Estimates, from a fitted model

Columns: ML-estimated ΔH_f [eV per atom]; ML-estimated thermal conductivity λ [W/(m K)]; ML-estimated melting temperature [K]; ML-estimated hardness [gigapascals]
Cl₂HK -1.53 1.74 486 0.26
V2FeC -0.36 24.1 1960 9
DyCd intermetallic -0.40 18.3 1447 1.0
selenium tetrafluoride -1.68 1.28 250 1.1
AgInReSTe₃ -0.25 0.63 952 1.9
IrO3Pb -1.02 6.1 1492 6.9
CdI₄O₈Sb₆ -1.14 0.87 870 1.8
Cs₂MgS₄TeYb₂ -1.84 1.11 1547 2.4
Mn7GeO12 -2.03 4.21 1634 10
RbMoO3 -2.10 55 1585 7.2
cesium beryllium oxide Cs₄Be₃O₅ -2.25 1.44 1225 3.1
Co₆GeRh₂TaTi₂ -0.44 6.8 1585 9
Ag2Rh 0.15 85 1404 1.5
hafnium tungsten oxide HfW₃O₈ -2.48 6.0 2022 13
TbRb4NaHg2F12 -2.84 0.90 979 1.7
aluminum monoxide -2.82 22.5 1923 10
CBi2 0.43 8.8 775 1.8
Ge₃Rh -0.25 10.1 1090 5.7
O₂₀Te₆V -1.19 8.6 1147 7.1
InHg₄As₁.₈₁Br₄.₁₉ -0.49 0.365 608 0.79
SnRu intermetallic -0.19 15.1 1770 6.2
yttrium iron nickel boride YFe₀.₉₂Ni₀.₀₈B₄ -0.63 15.2 2237 20
Ga₂O₁₁P₂SrZr -2.88 2.04 1668 7.5
cobalt vanadium arsenide Co₂VAs -0.37 8.6 1551 7.4
chromium trihydride 0.09 16.6 768 5.5
KBa₂ intermetallic -0.01 8.0 710 0.37
AgAsH₃S₅ -0.14 0.82 549 1.2
AgCsNa₄O₇Ti₂ -2.30 1.08 1173 3.6
As2Ca3 -1.28 2.84 1797 2.7
europium fluorobromide (P4/nmm) -3.34 1.58 1267 1.7
BiCl₉ISTl₃ -0.81 0.304 580 0.63
terbium magnesium beryllium germanide Tb₄Mg₂Be₆Ge₇ -0.52 10.7 1612 6.0